Approximate values from a learned model for known or invented materials (not calculations)

ML-r²SCAN run on N₂SnTa₄Zn (P3̄m1) finished: interband ε2 (3 eV) = 15.5
ML-r2SCAN+rVV10 run on amorphous 75.8SiO₂-12.4P₂O₅-11.8B₂O₃ (mol%) (remark: a learned potential made the glass) finished: mean coordination of the cations = 3.85